Properties predicted by machine learning.

When La₂SiO₅(010) (P2₁/c) with a Mn₂Au(110) (I4/mmm) overlayer, lattice match 2 is calculated with ML-r²SCAN+rVV10 (remark: this method failed a lab check), the ideal work of separation (W_sep) is 1.0 J/m².
We ran ML-r²SCAN+rVV10 on CuInSe₂(110) (I-42d) with an AlP(110) (F-43m) overlayer (remark: this method failed a lab check) and found that its ideal work of separation (W_sep) is 1.5 J/m².
We ran ML-r²SCAN+rVV10 on P63mc CdS(10-10) on Immm Na2PtO2(011) (remark: this method failed a lab check) and found that its ideal work of separation (W_sep) is 0.6 J/m².
When Ge(100) (Fd-3m) with a Mg₃P₂(100) (Ia-3) overlayer, lattice match 3 is calculated with ML-r²SCAN+rVV10 (remark: this method failed a lab check), the ideal work of separation (W_sep) is 1.4 J/m².